Estimated by a model fitted to DFT

Formula & Symmetry & System & Theory & Remark & Result \\
\hline
theta-Al$_{2}$O$_{3}$ & No. 12 & complex of a P-on-Al substitution and a vacancy on the O sublattice & surrogate hybrid DFT (HSE06) & - & E$_{b}$ (> 0 is attractive) for $\mathrm{P_{Al}}$ (q = -1) + $\mathrm{V_{O}}$ (q = 0) → ($\mathrm{P_{Al}}$-$\mathrm{V_{O}}$) (q = -1) 1.75 eV \\
monoclinic HfO2 & P21/c & Mo on Hf's site next to interstitial H & estimated hybrid DFT (HSE06) & shallow levels aren't counted & (+2/+1) charge transition level above the VBM 2.99 eV \\
β-Ga$_{2}$O$_{3}$ & - & complex of a Sr-on-Ga substitution and an interstitial Li atom & surrogate hybrid DFT (HSE06) & - & E$_{b}$ (> 0 is attractive) for n-type limit, E$_{F}$ = E$_{c}$ 0.6 eV \\
4H-SiC & - & complex of an Ag-on-Si substitution and a Zr-on-C substitution & surrogate hybrid DFT (HSE06) & shallow levels aren't counted & (+3/+2) charge transition level below the CBM 3.12 eV \\
diamond cubic Si & No. 227 & complex of an interstitial Mn atom and an interstitial Mn atom & ML-hybrid DFT (HSE06) & shallow levels aren't counted & (+1/0) charge transition level above the VBM 0.87 eV \\